Task: estimate the ML-r²SCAN result for LiDyO2 in P21/c (remark: without LO-TO splitting).
Answer: highest-frequency Γ mode without LO–TO splitting 640 1/cm

Task: estimate the ML-r²SCAN result for MoCuRa<sub>2</sub>O<sub>6</sub> in Fm-3m (remark: without LO-TO splitting).
Answer: highest-frequency Γ mode without LO–TO splitting 746 1/cm

Task: estimate the ML-r²SCAN+rVV10 result for Al<sub>7</sub>LaAs<sub>4</sub>Se<sub>6</sub> in R3c (remark: without LO-TO splitting).
Answer: highest-frequency Γ mode without LO–TO splitting 428 1/cm

Q: What does ML-r²SCAN+rVV10 give for InGeSiAs in Pmc2<sub>1</sub> (remark: without LO-TO splitting)?
A: The highest-frequency Γ mode without LO–TO splitting is 403 1/cm.

Q: What does ML-r²SCAN+rVV10 give for Ga<sub>2</sub>In<sub>2</sub>Cd<sub>2</sub>MnTe<sub>9</sub> in P-1 (remark: without LO-TO splitting)?
A: The highest-frequency Γ mode without LO–TO splitting is 212 1/cm.

Q: What does ML-r²SCAN give for Fe<sub>2</sub>GeO<sub>4</sub> in Pnma (remark: without LO-TO splitting)?
A: The highest-frequency Γ mode without LO–TO splitting is 769 1/cm.

Q: What does ML-r²SCAN give for Pb<sub>3</sub>Th<sub>2</sub>Hf<sub>4</sub>O<sub>18</sub> in P4<sub>2</sub>/mcm (remark: without LO-TO splitting)?
A: The highest-frequency Γ mode without LO–TO splitting is 735 1/cm.

Q: What does ML-r²SCAN+rVV10 give for LiNaS in P2<sub>1</sub>2<sub>1</sub>2 (remark: without LO-TO splitting)?
A: The highest-frequency Γ mode without LO–TO splitting is 422 1/cm.

Q: What does ML-r²SCAN give for In<sub>9</sub>Al<sub>3</sub>Y<sub>2</sub>N<sub>14</sub> in R-3 (remark: without LO-TO splitting)?
A: The highest-frequency Γ mode without LO–TO splitting is 728 1/cm.

Task: estimate the ML-r²SCAN+U result for MoZnO<sub>4</sub> in P2<sub>1</sub>/m (remark: without LO-TO splitting).
Answer: highest-frequency Γ mode without LO–TO splitting 954 1/cm

Q: What does ML-r²SCAN+U give for C<sub>14</sub>H<sub>11</sub>BrO<sub>2</sub>S in Cmm2 (remark: without LO-TO splitting)?
A: The highest-frequency Γ mode without LO–TO splitting is 3109 1/cm.

Task: estimate the ML-r²SCAN+U result for MgLi<sub>4</sub>TeO<sub>6</sub> in C2 (remark: without LO-TO splitting).
Answer: highest-frequency Γ mode without LO–TO splitting 686 1/cm

Task: estimate the ML-r²SCAN+rVV10 result for Pd2InSe3 in P-6 (remark: without LO-TO splitting).
Answer: highest-frequency Γ mode without LO–TO splitting 220 1/cm

Q: What does ML-r²SCAN give for ZnPt2 in Fd-3m (remark: without LO-TO splitting)?
A: The highest-frequency Γ mode without LO–TO splitting is 222 1/cm.

Q: What does ML-r²SCAN+U give for Ba3Mn8RuO18 in P1 (remark: without LO-TO splitting)?
A: The highest-frequency Γ mode without LO–TO splitting is 699 1/cm.

Q: What does ML-r²SCAN give for CoBiCa<sub>4</sub>O in R3c (remark: without LO-TO splitting)?
A: The highest-frequency Γ mode without LO–TO splitting is 394 1/cm.

Task: estimate the ML-r²SCAN+rVV10 result for MgAs2S4 in C2/m (remark: without LO-TO splitting).
Answer: highest-frequency Γ mode without LO–TO splitting 390 1/cm

Q: What does ML-r²SCAN+rVV10 give for AgCu<sub>3</sub>AlNa<sub>3</sub>Te<sub>4</sub> in R-3 (remark: without LO-TO splitting)?
A: The highest-frequency Γ mode without LO–TO splitting is 280 1/cm.

Q: What does ML-r²SCAN give for AlScSiO<sub>5</sub> in Pnma (remark: without LO-TO splitting)?
A: The highest-frequency Γ mode without LO–TO splitting is 1082 1/cm.

Task: estimate the ML-r²SCAN result for Mn<sub>2</sub>Cu<sub>5</sub>O<sub>10</sub> in P1 (remark: without LO-TO splitting).
Answer: highest-frequency Γ mode without LO–TO splitting 793 1/cm

Task: estimate the ML-r²SCAN result for FeRbP<sub>2</sub>O<sub>7</sub> in P2<sub>1</sub>/c (remark: without LO-TO splitting).
Answer: highest-frequency Γ mode without LO–TO splitting 1243 1/cm

Q: What does ML-r²SCAN give for Cr<sub>4</sub>AlS<sub>8</sub> in F-43m (remark: without LO-TO splitting)?
A: The highest-frequency Γ mode without LO–TO splitting is 423 1/cm.

Task: estimate the ML-r²SCAN+U result for Bi2NiO5 in P-1 (remark: without LO-TO splitting).
Answer: highest-frequency Γ mode without LO–TO splitting 599 1/cm

Task: estimate the ML-r²SCAN result for Zn<sub>3</sub>As<sub>2</sub>P<sub>4</sub>O<sub>18</sub> in Cm (remark: without LO-TO splitting).
Answer: highest-frequency Γ mode without LO–TO splitting 1245 1/cm

Q: What does ML-r²SCAN give for Cr<sub>2</sub>La<sub>7</sub>H<sub>3</sub>N<sub>12</sub> in P2<sub>1</sub> (remark: without LO-TO splitting)?
A: The highest-frequency Γ mode without LO–TO splitting is 2377 1/cm.

Task: estimate the ML-r²SCAN result for Nd<sub>3</sub>NbAl<sub>4</sub>O<sub>13</sub> in P1, no. 1 (remark: without LO-TO splitting).
Answer: highest-frequency Γ mode without LO–TO splitting 840 1/cm

Task: estimate the ML-HSE result for Nb<sub>2</sub>O<sub>5</sub> in C2/c (remark: without LO-TO splitting).
Answer: highest-frequency Γ mode without LO–TO splitting 954 1/cm

Task: estimate the ML-r²SCAN+U result for ErCr<sub>2</sub>F<sub>6</sub> in C2, no. 5 (remark: without LO-TO splitting).
Answer: highest-frequency Γ mode without LO–TO splitting 523 1/cm

Task: estimate the ML-r²SCAN result for Be6SnO8 in Fm-3m (remark: without LO-TO splitting).
Answer: highest-frequency Γ mode without LO–TO splitting 862 1/cm

Task: estimate the ML-r²SCAN+rVV10 result for TaFr<sub>2</sub>I<sub>6</sub> in I4/mmm (remark: without LO-TO splitting).
Answer: highest-frequency Γ mode without LO–TO splitting 170 1/cm

Q: What does ML-r²SCAN give for Ga<sub>5</sub>CoY in P4/mmm (remark: without LO-TO splitting)?
A: The highest-frequency Γ mode without LO–TO splitting is 256 1/cm.

Q: What does ML-HSE give for SeS<sub>2</sub> in I4<sub>1</sub>md (remark: without LO-TO splitting)?
A: The highest-frequency Γ mode without LO–TO splitting is 494 1/cm.